Rough figures, taken from calculations and perturbed at random

approximate r2SCAN predicts that the He interstitial in Co (hcp) has a migration barrier (in all three dimensions) of 0.58 eV.
approximate HSE06 predicts that a complex of Y at a site normally held by Hf and Al occupying one Hf site at nearest-neighbour separation in HfZrO4 in Pc (an ordered alloy) has a binding energy for Al_Hf(-1) + Y_Hf(-1) → Al_Hf–Y_Hf(-2) of -0.21 eV.
approximate HSE06 gives the V_Si-Li_i complex in α-quartz SiO2 (remark: the atom fills the vacancy; v_Si–Li_i(-3) may not be converged; v_Si(-4) may not be converged) a binding energy of the complex formed via v_Si(-4) + Li_i(+1) → v_Si–Li_i(-3) of 6.16 eV.
approximate HSE06 gives F substituting for O paired with an O vacancy in C-type Y2O3 a binding energy (positive if they attract) (F_O(+1) + v_O(+1) → F_O–v_O(+2)) of -0.5 eV.
approximate HSE06 predicts that the 1NN complex of the N_O substitutional defect with N occupying one O site in rhombohedral LaAlO3 in R-3c (remark: the host may rearrange around N_O(+2)) has a binding energy (positive if they attract) (N_O(0) + N_O(+2) → N_O–N_O(+2)) of 3 eV.
approximate r2SCAN gives vacancy-mediated arsenic diffusion in GaP in F-43m (zinc-blende, on P's site, paired with a vacancy of P, charge +1) an energy barrier for diffusion (excluding formation) (in all three dimensions) of 2.57 eV.
approximate HSE06 gives Cd on Ga's site next to Cd on Ga's site in wurtzite GaN a thermodynamic +1/0 level above the valence band of 0.43 eV.
approximate HSE06 predicts that As on Ge's site next to Sb on Ge's site in rutile GeO2 has a binding energy evaluated at the valence band's top of -0.39 eV.
approximate HSE06 gives a nearest-neighbor pair of N at an O site and substitutional F on the O sublattice in monoclinic HfO2 a charge transition level (0/-1) below the conduction band minimum of 0.47 eV.
approximate HSE06 gives the nearest-neighbour pair of one P atom in place of a host Si atom and P occupying one Si site in zircon (ZrSiO4) (remark: some electrons of P_Si–P_Si(-4) may be the host's own; P_Si–P_Si(-4) may not be converged) a ε(-2/-4) above the valence band maximum of 6.44 eV.
approximate r2SCAN gives migration of interstitial Au in SiC in P63mc (4H, charge -1) a kinetic barrier to long-range diffusion (within the (0 0 1) plane) of 1.54 eV.
approximate HSE06 predicts that a vacant W site beside Mo in place of one W atom in tungstenite (WS2) in P63/mmc has a binding energy when E_F lies at the valence band's top of -0.33 eV.
approximate HSE06 gives interstitial F next to interstitial F in CaF2 in Fm-3m (remark: the host may rearrange around F_i(+1)) a binding energy (positive if they attract) (F_i(0) + F_i(+1) → F_i–F_i(+1)) of 0.58 eV.
approximate HSE06 predicts that the F_O-V_Zn pair in wurtzite ZnO in P63mc has a transition level above valence band (+1/0) of -0.01 eV.
approximate r2SCAN predicts that S_i(0) in SrTiO3 (tetragonal) has a hopping barrier for long-range diffusion (in all three dimensions) of 0.87 eV.
approximate HSE06 gives a nearest-neighbor pair of sulfur substituting for oxygen and germanium on the gallium site in beta-Ga2O3 a binding energy when E_F lies at mid-gap of -0.13 eV.